According to ML-r2SCAN, Al5Cu2Ni2Ag7Au2 [No. 10] has a shear modulus of 38.1 GPa. According to ML-r2SCAN+rVV10, TiSnAl2 [P4/mmm] has a shear modulus of 45.7 GPa. According to ML-r2SCAN+U, Ca7NiMn6O14 [No. 99] has a shear modulus of 73 GPa. According to ML-r2SCAN, ScHfZr3C4Sb [P63mc] has a shear modulus of 112 GPa. According to ML-r2SCAN, IrPd3Sb4 [No. 6] has a shear modulus of 41.4 GPa. According to ML-r2SCAN, Sr2Mg2TeAs2N2 [P21/c] has a shear modulus of 27.5 GPa. At the ML-r2SCAN level, Li16Pd5Ga11 [No. 115] shows a shear modulus of 37.2 GPa. According to ML-r2SCAN, WCo4BeIr2 [No. 123] has a shear modulus of 104 GPa. At the ML-r2SCAN level, Mg2AuP [Amm2] shows a shear modulus of 25.7 GPa. According to ML-r2SCAN, Fe53S [R32] has a shear modulus of 53 GPa. According to ML-r2SCAN, TmPt2B [No. 180] has a shear modulus of 56 GPa. According to ML-r2SCAN, Sr2Pb2ZrO6 [R-3] has a shear modulus of 19.5 GPa.